These calculated values have been blurred a little, so none is exact.

At the approximate HSE06 + spin-orbit coupling level, the valence band offset E_v(first layer) − E_v(second layer) for the interface of InₓGa₁₋ₓAs (x = 0.5) with InₓAl₁₋ₓP (x = 0.9375), (001) orientation, at the in-plane lattice constant of InP is 0.50 eV.
The approximate HSE06 + spin-orbit coupling result for the valence band offset E_v(first layer) − E_v(second layer) of the interface of AlAs₁₋ₓSbₓ (x = 0.5625) with InₓGa₁₋ₓAs (x = 0.6875), (110) orientation, at the in-plane lattice constant of InP is about 0.2 eV.
For a system consisting of the interface of In₀.₅₆₂₅Ga₀.₄₃₇₅As₀.₇₅Sb₀.₂₅ with AlAs₁₋ₓSbₓ (x = 0.9375), (001) orientation, at the in-plane lattice constant of InAs, the approximate HSE06 + spin-orbit coupling valence band offset E_v(first layer) − E_v(second layer) is about 0.27 eV.
According to approximate HSE06 + spin-orbit coupling, the valence band offset E_v(first layer) − E_v(second layer) for the interface of InₓGa₁₋ₓP (x = 0.3125) with AlₓGa₁₋ₓAs (x = 0.9375), (001) orientation, at the in-plane lattice constant of In₀.₃₁₂₅Ga₀.₆₈₇₅P equals -0.19 eV.
For the interface of InAs₁₋ₓPₓ (x = 0.4375) with InAs₁₋ₓPₓ (x = 0.9375), (001) orientation, at the in-plane lattice constant of InAs₀.₀₆₂₅P₀.₉₃₇₅, approximate HSE06 + spin-orbit coupling gives the valence band offset E_v(first layer) − E_v(second layer) as about 0.04 eV.
What does approximate HSE06 + spin-orbit coupling give for the valence band offset E_v(first layer) − E_v(second layer) of the interface of AlₓGa₁₋ₓAs (x = 0.75) with GaAs₁₋ₓSbₓ (x = 0.0625), (001) orientation, at the in-plane lattice constant of GaAs? about -0.5 eV.
[approximate HSE06 + spin-orbit coupling] The valence band offset E_v(first layer) − E_v(second layer) for the interface of InₓGa₁₋ₓP (x = 0.1875) with In₀.₁₈₇₅Al₀.₈₁₂₅As₀.₅₆₂₅P₀.₄₃₇₅, (001) orientation, at the in-plane lattice constant of In₀.₁₈₇₅Ga₀.₈₁₂₅P is about -0.08 eV.
Note on the interface of InₓAl₁₋ₓP (x = 0.9375) with InₓAl₁₋ₓAs (x = 0.5625), (001) orientation, at the in-plane lattice constant of InP: valence band offset E_v(first layer) − E_v(second layer) with approximate HSE06 + spin-orbit coupling is about -0.21 eV.
The short answer is that the approximate HSE06 + spin-orbit coupling valence band offset E_v(first layer) − E_v(second layer) for Cd0.3125Mg0.6875Se/Hg0.1875Cd0.8125S0.625Se0.375 on InP(001) is -0.37 eV.
For reference, the approximate HSE06 + spin-orbit coupling valence band offset E_v(first layer) − E_v(second layer) for the interface of CdₓMg₁₋ₓTe (x = 0.8125) with cadmium telluride, (001) orientation, at the in-plane lattice constant of CdTe is -0.32 eV.
With the approximate HSE06 + spin-orbit coupling functional, the valence band offset E_v(first layer) − E_v(second layer) for the interface of Hg₀.₃₁₂₅Zn₀.₆₈₇₅Se₀.₈₇₅Te₀.₁₂₅ with zinc telluride, (001) orientation, at the in-plane lattice constant of ZnTe works out to about -0.25 eV.
If you need the valence band offset E_v(first layer) − E_v(second layer) for the interface of InₓGa₁₋ₓP (x = 0.75) with InₓAl₁₋ₓP (x = 0.6875), (001) orientation, at the in-plane lattice constant of GaP₀.₅Sb₀.₅, approximate HSE06 + spin-orbit coupling gives 0.1 eV.
For the valence band offset E_v(first layer) − E_v(second layer) for β-AlGaO3/β-Ga2O3 on β-Ga2O3(−201) (remark: this method failed a lab check: barrier for holes), the approximate dielectric-dependent hybrid + spin-orbit coupling value is -0.1 eV.
